These calculated values have been blurred a little, so none is exact.

For the highest transition-state energy among solute hops of diffusion of aluminum-site vanadium via aluminum vacancies in Al (Fm-3m, fcc), approximate r2SCAN meta-GGA yields about 1.59 eV.
The approximate r2SCAN meta-GGA number for the binding energy ((Zn_Ga-Li_i)⁰ formed from Zn_Ga¹⁻ + Li_i¹⁺, energy cost of separating the pair) of Zn on Ga's site next to interstitial Li in wurtzite GaN (P63mc) is about 0.33 eV.
With the approximate r2SCAN+rVV10 with HSE06 band edges functional, the Ev(PdSe2) - Ev(PtTeSe) for PtTeSe on PdSe2 (remark: this method failed a lab check: barrier for holes) works out to -0.68 eV.
Going by approximate r2SCAN meta-GGA, the 3D migration energy Em (upper bound) for C migration by the vacancy mechanism in GeO2 (P3121, α-quartz, on O's site, paired with a vacancy of O, charge -2) should be about 3.08 eV.
The approximate r2SCAN+rVV10 with HSE06 band edges value of the Ec(PtSe2) - Ec(Bi2Te2Se) for the 2D heterostructure PtSe2/Bi2Te2Se is about 0.71 eV.
The GB segregation energy E_seg per defect obtained with approximate r2SCAN (VASP, on a learned potential's structure, cutoff ev: 450, mesh ang: 32) for the Ir Σ17(223) GB with interstitial H (site 2) and C (site 3) and substitutional N (loose site) and P (tight site) is -0.92 eV.
The binding energy ((Cl_O-Zn_Cu)¹⁻ formed from Cl_O¹⁻ + Zn_Cu⁰, energy cost of separating the pair) that approximate r2SCAN meta-GGA assigns to chlorine on the oxygen site paired with zinc on the copper site in cuprite Cu2O (remark: the host may rearrange around Cl_O–Zn_Cu(-1); the host may rearrange around Cl_O(-1)) is 1.01 eV.
In approximate HSE06 hybrid DFT, the binding energy (neutral defects, energy cost of separating the pair) associated with F on S's site next to N on S's site in 2H-MoS2 (P63/mmc) is about 0.9 eV.
For interstitial boron (B_i) diffusion in hafnium zirconium oxide HfZrO4 (Pc, ordered ferroelectric, triply positive), approximate r2SCAN meta-GGA gives the diffusion barrier in the (0 1 0) plane (upper limit) as 1.17 eV.
Method: approximate r2SCAN meta-GGA; property: 3D migration energy Em (upper bound); structure: diffusion of oxygen-site fluorine via oxygen vacancies in zirconium oxide ZrO2 (P42/nmc, tetragonal, singly positive) (remark: At the highest saddle the closed shell isn't the lowest electronic state); value: about 2.5 eV.
This section concerns S in a void on the film side of the a-Ti0.50(Si,Ge)0.50/Si0.5Ge0.5 interface (sample 10, site 3, coordinated by 3 Ti, 1 Ge and 3 Si), whose segregation energy relative to the bulk in approximate r2SCAN (Ansatz, unrelaxed) is 2.8 eV.
Here the [0 0 1] migration barrier for interstitial antimony (Sb_i) diffusion in Hf1 O4 Si1 (I41/amd, zircon-type, singly negative) is given by approximate HSE06 hybrid DFT as about 0.54 eV.
The short answer is that the approximate r2SCAN meta-GGA grain boundary segregation free energy for Pt in Al at 500 K is about -0.61 eV.
